Estimates, from a fitted model

# ML-estimated direct gap E_g^d [eV]; ML-estimated bulk modulus [gigapascals]; ML-estimated θ_D [K]; ML-estimated band gap [eV]
Ga1.59Fe0.41O3 | 3.59, 200, 568, 2.9
K2In2TeS3 | 2.90, 25, 189, 2.6
SrGa2As2S7 | 2.96, 30, 244, 2.5
InSeBr (indium selenide bromide) | 2.74, 20, 147, 2.5
Cs2AgBiBr5.24I0.76 [Fm-3m] | 2.51, 22, 133, 2.2
Fe4SiC4 [P6_3mc, #186] | 0.93, 200, 633, 0.8
V2BiO6 | 2.35, 90, 366, 1.9
Ag3SnPSe3 | 1.39, 36, 149, 1.4